Learned estimates of DFT results (not first-principles results).

Formula, Theory, Remark, Formation energy [eV atom⁻¹]
a-Fe69B23W8, ML-r²SCAN, a learned potential made the glass, 0.1
glassy Al2O3/B2O3-doped SiO2 (8.7 mol% Al2O3 and 6.9 mol% B2O3), ML-r2SCAN+rVV10, a learned potential made the glass, -2.9
glassy Te0.62Zr0.23Ge0.15O2, ML-r2SCAN+rVV10, a learned potential made the glass, -1.8
glassy Al0.6Si0.33Y0.07OxNy (N/(N+O) = 0.41), ML-r2SCAN+rVV10, a learned potential made the glass, -2.4